Properties predicted by machine learning for materials that may not exist (not calculations):

crystal & method & remark & result \\
\hline
a-In$_{34}$Ge$_{58}$As$_{8}$ (at.%) & ML-r2SCAN+rVV10 & a learned potential made the glass & E$_{form}$ 0.05 eV atom⁻¹ \\
amorphous SiO$_{2}$/HfO$_{2}$ stack with an oxide layer whose cations are 75% barium and 25% thallium & ML-DFT-r2SCAN & a learned potential made the glass; this method failed a lab check; the HfO2 is largely crystalline & ΔV$_{th}$ -1.325 V \\